Machine-learning estimates, not calculations

LaMg3(100) deposited on Cu2ZnSnS4(100) by ML-estimated r2SCAN+rVV10 (remark: this method failed a lab check: work of separation) => work of separation 2.59 J/m²
CdCN2(11-20) deposited on CuBSe2(101) by ML-estimated r2SCAN+rVV10 => work of separation 1.19 J/m²
LuMg(100) deposited on CoSi2(111) by ML-estimated r2SCAN+rVV10 => work of separation 3.7 J/m²
CoPt(001) deposited on TiAl3(101) by ML-estimated r2SCAN+rVV10 => work of separation 4.3 J/m²
YCu5(10-10) deposited on GeSe(100) by ML-estimated r2SCAN+rVV10 (remark: this method failed a lab check: work of separation) => work of separation 1.7 J/m²
PaN(100) deposited on NiAs(10-11) by ML-estimated r2SCAN+rVV10 => work of separation 2.92 J/m²
I41/amd Zr9S2(101) on Cmcm YGe(010) by ML-estimated r2SCAN+rVV10 => work of separation 2.79 J/m²
InS(010) deposited on Sr2PdO3(101) by ML-estimated r2SCAN+rVV10 => work of separation 0.71 J/m²
TiTc(111) deposited on tetragonal GeO2(101) by ML-estimated r2SCAN+rVV10 (remark: this method failed a lab check: work of separation) => work of separation 3.68 J/m²
InGaO3(10-12) deposited on SnSe2(0001) by ML-estimated r2SCAN+rVV10 => work of separation 0.38 J/m²
NdB6(111) deposited on Ti2O(10-10) by ML-estimated r2SCAN+rVV10 => work of separation 4.03 J/m²
AgGaTe2(110) deposited on CdSnAs2(110) by ML-estimated r2SCAN+rVV10 => work of separation 1.05 J/m²